Surrogate-model predictions

* HfO2 in Pca21, Si on Hf's site next to W on Hf's site: ML-predicted DFT-HSE06 E_bind (positive = bound) for neutral defects 0.14 eV
* α-aluminum oxide in R3̄c, No. 167, Oᵢ–Ag_Al center: ML-predicted DFT-HSE06 E_bind (positive = bound) for neutral defects 1.36 eV
* cubic magnesia in Fm3̄m, No. 225, Sn_Mg–Ba_Mg center: ML-DFT-HSE06 (remark: shallow levels aren't counted) (0/1−) charge transition level above the VBM 6.34 eV
* monoclinic zirconium dioxide in P2₁/c, No. 14, Li_Zr–Ba_Zr center: ML-estimated DFT-HSE06 E_bind (positive = bound) for Ba_Zr′′ + Li_Zr′′′ → (Ba_Zr–Li_Zr)′′′′′ -0.46 eV
* cubic carbon in Fd3̄m, No. 227, Kᵢ–Clᵢ center: ML-predicted DFT-HSE06 E_bind (positive = bound) for Clᵢ• + Kᵢ• → (Clᵢ–Kᵢ)•• -0.38 eV
* diamond cubic Si in Fd-3m, In on Si's site next to Re on Si's site: ML-DFT-HSE06 (remark: shallow levels aren't counted) (1+/0) charge transition level below the CBM 0.19 eV
* zincblende indium(III) phosphide in F4̄3m, No. 216, B_In–Al_In center: ML-DFT-HSE06 E_bind (positive = bound) for Al_In× + B_In× → (Al_In–B_In)× -0.11 eV
* CuAu-I ordered InGaAs₂, Zn_Ga–Ge_Ga center, atomically ordered alloy: ML-DFT-HSE06 E_bind (positive = bound) for Ge_Ga• + Zn_Ga′ → (Ge_Ga–Zn_Ga)× 0.27 eV
* beta-Ga2O3 in C2/m, As on Ga's site next to interstitial F: surrogate DFT-HSE06 (remark: shallow levels aren't counted) (1+/1−) charge transition level above the VBM 3.23 eV
* cubic calcium fluoride, Mo_Ca–Ba_Ca center: estimated DFT-HSE06 (remark: shallow levels aren't counted) (1−/2−) charge transition level above the VBM 9.04 eV
* β-silicon carbide, v_Si–Ge_Si center: ML-DFT-HSE06 E_bind (positive = bound) for Ge_Si× + v_Si× → (Ge_Si–v_Si)× -0.03 eV
* cubic gallium(III) phosphide in F4̄3m, No. 216, diffusion of interstitial Ta, zinc-blende, triply positive: estimated DFT-HSE06 migration barrier 1.8 eV
* wurtzite GaN in P63mc, Sc on Ga's site next to interstitial vanadium (V, which isn't a vacancy): surrogate DFT-HSE06 E_bind (positive = bound) for neutral defects 0.49 eV
* B4 zinc(II) oxide, Fᵢ–Beᵢ center: ML-DFT-HSE06 E_bind (positive = bound) for E_F at midgap 1.57 eV
* zincblende SiGe, Beᵢ–Be_Si center, atomically ordered alloy: ML-estimated DFT-HSE06 E_bind (positive = bound) for Be_Si′′ + Beᵢ•• → (Be_Si–Beᵢ)× 1.87 eV
* anatase titania, Mg_Ti–In_Ti center: ML-predicted DFT-HSE06 E_bind (positive = bound) for In_Ti′ + Mg_Ti× → (In_Ti–Mg_Ti)′ 0.26 eV
* monoclinic IGZO in P2/m, No. 10, Ge_In–As_Zn center, atomically ordered alloy: ML-predicted DFT-HSE06 (remark: shallow levels aren't counted) (4+/3+) charge transition level above the VBM 1.44 eV
* diamond-cubic Ge in Fd-3m, interstitial Cu next to interstitial Mn: ML-estimated DFT-HSE06 E_bind (positive = bound) for neutral defects 0.48 eV
* rutile SnO2 in P42/mnm, Na on Sn's site next to interstitial H: estimated DFT-HSE06 (remark: shallow levels aren't counted) (1+/0) charge transition level below the CBM 2.44 eV
* w-aluminum nitride, interstitial vanadium atom adjacent to a Mn substitutional on Al: ML-predicted DFT-HSE06 (remark: shallow levels aren't counted) (1+/0) charge transition level above the VBM 3.33 eV
* hexagonal lanthana in P3̄m1, No. 164, In_La–Cl_O center: ML-predicted DFT-HSE06 (remark: shallow levels aren't counted) (3+/1+) charge transition level above the VBM 0.53 eV
* cubic indium(III) oxide in Ia3̄, No. 206, migration of the Nb_In–v_In pair, bixbyite, singly negative: ML-predicted DFT-r2SCAN migration barrier 3.13 eV
* Si3N4 in P63/m, C migration by the interstitial mechanism, β-phase, charge -2: estimated DFT-r2SCAN migration barrier 0.97 eV
* h-boron nitride in P6₃/mmc, No. 194, N_B–Ge_B center: estimated DFT-HSE06 (remark: shallow levels aren't counted) (0/1−) charge transition level above the VBM 3.49 eV